However they are worded, all statements below give machine-learned estimates of the named method's results, not calculations or measurements. Some random noise has been added.

When B substituting for Ge at the boundary between Ge(100) and a film of Er<sub>5</sub>Si<sub>3</sub> (remark: an idealized interface) is treated with ML-predicted r²SCAN, the segregation energy per atom (most stable interface position minus a position inside the semiconductor) is -0.7 eV.
We report the ML-predicted HSE06 E$_{b}$ (positive = bound) for neutral defects for the S-W pair (S$_{\mathrm{i}}$–W$_{\mathrm{i}}$) in zincblende SiGe (an ordered alloy) as about 0.99 eV.
Property: relaxed work of separation (impurity left on the energetically preferred surface); system: Nb-terminated NbB<sub>2</sub>(0001) (aluminium diboride structure) coated with Au(111), with C at 1/2 monolayer coverage at the boundary (remark: not checked against measurements); ML-predicted r²SCAN value: 2.46 J m-2.
The table lists the ML-predicted r²SCAN interfacial segregation energy (energy at the preferred interface site, taking the semiconductor interior as zero) for P on a host lattice site at the Al<sub>2</sub>O<sub>3</sub>/Si<sub>3</sub>Ge(001) interface (remark: an idealized interface; a learned potential made the glass) as -1.0 eV.
The relaxed work of separation (cost per unit area of detaching the film, with the impurity on the more favourable face) for Cr(110) in contact with Y<sub>2</sub>SiO<sub>5</sub>(001) (X2 oxyorthosilicate structure) across an interface containing F at a dose of 9.7e14 cm^-2 (remark: this method failed a lab check: a work of adhesion's change between two substrates), according to ML-predicted r2SCAN+rVV10, is 1.3 J m-2.
In ML-predicted r²SCAN, the relaxed work of separation (cost per unit area of detaching the film, with the impurity on the more favourable face) associated with TiN(001) bonded to LaAlO<sub>3</sub>(11-20) (rhombohedral perovskite structure) with an amount of Cl equivalent to 0.17 ML in between (remark: not checked against measurements) is about 0.5 J m-2.
